These calculated values have been blurred a little, so none is exact.

For the electron barrier from the substrate into the film of monoclinic AlNbO4 (20-1) on a trigonal La2O3 (01-11) substrate, approximate r2SCAN+rVV10 with HSE06 band edges yields about -0.54 eV.
As for an interfacial In_Ge or In_Si defect in the Si0.75Ge0.25/Si(110) heterostructure (0.6×10¹⁴ atoms/cm²) (remark: the alloy is an ordered stand-in), the segregation energy E_seg from the Si0.75Ge0.25 interior with approximate r2SCAN comes out at -0.01 eV.
Next is tetragonal Cu2ZnGeSe4 (001) on a cubic C (100) substrate, where approximate r2SCAN+rVV10 with HSE06 band edges puts the hole barrier from the film into the substrate at 0.98 eV.
The short answer is that the approximate HSE06 association energy (neutral pair from neutral constituents, positive means attraction) for a Ga–Nb defect pair (Ga_Sn–Nb_Sn) in tetragonal rutile tin(IV) oxide is 3.10 eV.
Approximate r2SCAN predicts the per-defect segregation energy for the Rh Σ11(113) grain boundary with B at interstitial sites 1 and 2 to be -0.34 eV.
The predicted association energy (neutral pair from neutral constituents, positive means attraction) for a vacancy–vacancy defect pair (V_O–V_Sc) in cubic scandium sesquioxide (Ia-3, No. 206), using approximate HSE06, is about 5.85 eV.
Density functional theory with approximate r2SCAN puts the impurity energy at the interface relative to the Ge interior for the GaAs/Ge(001) heterojunction with B replacing an interfacial Ge atom (1.55×10¹⁴ atoms/cm²) at -0.07 eV.
The value we adopt for the approximate HSE06 impurity energy at the interface relative to the Ge interior of the GaAs/Ge(110) heterojunction with Tl replacing an interfacial Ge atom (1.46×10¹⁴ atoms/cm²) is about -0.08 eV.
Approximate r2SCAN with HSE06 band edges | MoSi2 on Si(111), with segregated In (remark: this method failed its lab check) | Ec − EF at the interface | about 1.15 eV
Property: EF − Ev at the interface; system: Fm-3m TaC(100) on P-3m1 HfS2(0001) (remark: this method failed a lab check: a barrier's change between two metals on one substrate); approximate r2SCAN+rVV10 with HSE06 band edges value: 1.4 eV.
